{"compound": "Al0.65Si0.17Hf0.14Zr0.04O1.675 glass", "method": "ML-r2SCAN+rVV10", "remark": "a learned potential made the glass", "Young's modulus [GPa]": 137}
{"compound": "La3Y3Ti4Rh4C4", "space_group": "I4/mmm, no. 139", "method": "ML-DFT-r2SCAN", "predicted band gap [eV]": 0.00}
{"compound": "Pbam Ru5Si3(010) on Pm-3m BaSnO3(110)", "method": "ML-r2SCAN+rVV10 with HSE06 band edges", "remark": "this method failed a lab check", "electron barrier [eV]": -0.48}
{"compound": "amorphous Ba50Y33B17 oxide", "method": "ML-r2SCAN with HSE06's shift", "remark": "a learned potential made the glass; this method failed a lab check", "predicted Tauc gap [eV]": 4.56}
{"compound": "Rb2LiYRhF9", "space_group": "P21", "method": "ML-DFT-r2SCAN", "mean electron effective mass [electron masses]": 16.5}
{"compound": "B0.68Si0.18Mg0.14O1.52 glass", "method": "ML-r2SCAN+rVV10", "remark": "a learned potential made the glass", "formation energy [eV/atom]": -2.66}
{"compound": "single-layer WS2/In (101)", "method": "ML-r2SCAN+rVV10 with HSE06 band edges", "remark": "this method failed a lab check", "electron barrier [eV]": 0.35}
{"compound": "zinc metastannate", "space_group": "R3c, no. 161", "system": "Cr atom occupying a Sn lattice site", "method": "ML-r2SCAN with HSE06 band edges", "remark": "further charges may be stable", "transition level above valence band (0/-1) [eV]": 2.12}
{"compound": "Ag2InAlTe4", "space_group": "Pmn21", "system": "(230) surface", "method": "ML-DFT-r2SCAN", "ionization potential [eV]": 5.33}
{"compound": "Zr6AlCu3Ru2", "space_group": "Fm-3m, no. 225", "method": "ML-DFT-r2SCAN", "bulk modulus [GPa]": 142}
{"compound": "VMo2Te6", "space_group": "C2/m, no. 12", "system": "Mo/Te site exchange, charge: 0", "method": "ML-DFT-r2SCAN", "energy to exchange two nearby atoms [eV]": 4.50}
{"compound": "Zn3TeS2", "space_group": "Fdd2, no. 43", "method": "ML-r2SCAN+rVV10", "formation energy [eV per atom]": -0.79}
{"compound": "pyrite-type magnesium fluoride", "method": "ML-DFT-HSE06", "predicted band gap [eV]": 9.38}
{"compound": "amorphous Ge22Ta60Se18", "method": "ML-r2SCAN+rVV10", "remark": "a learned potential made the glass", "formation energy [eV/atom]": -0.25}
{"compound": "BaCaPF", "space_group": "Pm, no. 6", "system": "O atom occupying a F lattice site", "method": "ML-DFT-HSE06", "remark": "further charges may be stable", "transition level above valence band (0/-1) [eV]": 0.25}
{"compound": "K3YAc2Se6", "space_group": "P21212, no. 18", "method": "ML-r2SCAN+rVV10", "formation energy [eV per atom]": -2.05}